| Compound | Space group | Case | Method | Remark | Result |
|---|---|---|---|---|---|
| NiV₂Cl₆ | C2/m | (130) surface, from the bulk band edges | ML-r2SCAN+U+rVV10 | - | ionization energy 6.03 eV |
| sodium chloride (110)/AgCd₂GaS₄(100) interface | - | - | ML-r2SCAN+rVV10 with HSE06 band edges | - | valence offset (film less substrate) -2.29 eV |
| K₇Li₇Ru₈O₂₇ | Aea2 | - | ML-r2SCAN | - | energy of formation -1.57 eV/atom |
| InAlP₂(001) contacted by TiRe | - | - | ML-r2SCAN with HSE06 band edges | this method failed a lab check | electron barrier 0.97 eV |
| amorphous Sb oxynitride with 36% N | - | - | an ML model of a learned potential | - | density 5.06 g/cm³ |
| Ag₂CdGePo₄ | I4̄ | (121) surface | ML-r2SCAN+rVV10 | - | work function 4.79 eV |
| Ga3Se2 | R-3m | - | ML-PBEsol | - | phonon-limited resistivity at 300 K 31.0 μΩ cm |
| AuZn(110) grown on ε-GaSe(0001) | - | - | ML-r2SCAN+rVV10 | this method failed a lab check | work of separation 0.39 J/m² |
| CuAu₅ | Amm2 | (211) surface | ML-r2SCAN | - | work function 5.06 eV |
| interface of In₀.₈₁₂₅Ga₀.₁₈₇₅As₀.₆₈₇₅P₀.₃₁₂₅ with Al₀.₅₆₂₅Ga₀.₄₃₇₅As₀.₃₇₅Sb₀.₆₂₅ (substrate: In₀.₆₂₅Al₀.₃₇₅As(001)) | - | - | ML-HSE06 with spin–orbit coupling | this method failed a lab check | hole barrier from the first layer into the second -0.34 eV |
| glassy Si₆₈H₁₇N₁₅ (2.455 g/cc) | - | - | ML-r2SCAN+rVV10 | a learned potential made the glass | Young's modulus 121 GPa |
| La₄Cr₃In₂Ge₃Se₁₈ | P6₃mc | - | ML-r2SCAN+rVV10 | - | bulk modulus 52 GPa |
| MnMoCo3Si | R3m | - | ML-r2SCAN | - | energy of formation -0.18 eV/atom |
| LaYTe₃ | Cmcm | fluorine dopant on a tellurium site (FTe), in the growth regime where the defect forms most readily | ML-r2SCAN+rVV10 with HSE06 band edges | further charges may be stable | formation energy with Fermi level in mid gap 0.88 eV |
| glassy Co₂₇Ti₂₁Si₃₆B₁₆ (at.%) | - | - | ML-r2SCAN | a learned potential made the glass | density 5.41 g/cm³ |
| NaAg2TaSeS3 | Pmn21 | - | ML-r2SCAN+rVV10 | without LO-TO splitting | top optical phonon 417 cm-1 |
| monolayer PdS2 on Sb(01-12) | - | - | ML-r2SCAN+rVV10 | - | unrelaxed work of separation 0.36 J/m² |
| interface of aluminum antimonide with indium phosphide (substrate: In₀.₁₈₇₅Ga₀.₈₁₂₅Sb(001)) | - | - | ML-HSE06 with spin–orbit coupling | this method failed a lab check | electron barrier from the first layer into the second -1.03 eV |
| Al host with W solute at T = 450 K | - | - | ML-r2SCAN | - | free energy of segregation to grain boundaries -0.36 eV |
| silicon monoarsenide | C2/m | (112) surface | ML-r2SCAN | - | ionization energy 5.47 eV |
| ditungsten nitride | I4₁/amd | (101) surface | ML-r2SCAN | - | work function 4.38 eV |
| K₂Al₂Si₄O₁₁(OH)₂·H₂O | P1 | - | ML-r2SCAN | - | mean electron mass 0.51 m_e |
| Sr₃In₂O₅Cl₂ | P4₂/mnm | - | ML-r2SCAN | - | electronic permittivity by r2SCAN 3.51 |
| CrCu₃NiTe₁₂ | P2/m | - | ML-r2SCAN, quasi-harmonic to first order | - | mean linear thermal expansion at 300 K by r2SCAN 15.4 10⁻⁶/K |